Neural-network predictions for known or invented materials.

Calculations on an Y3Ge5/3C-SiC(001) Schottky contact with ML-r2SCAN with HSE06 band edges (remark: this method failed a lab check) yield an n-type SBH of 0.3 eV. Calculations on Ba6As3O (space group Cmc2_1) with ML-HSE06 hybrid DFT yield a predicted band gap of 0.0 eV.